These calculated values have been blurred a little, so none is exact

Substitutional Al on the La sublattice diffusing with a La vacancy, q = -3 in La2O3 (hexagonal) was studied in approximate HSE06 (remark: The lowest form's or the saddle's largest moves, in the smaller cell and then in HSE06, add up to over 0.8 Å, so HSE06's value is less sure), where its migration barrier (within the (0 0 1) plane) equals 1.76 eV.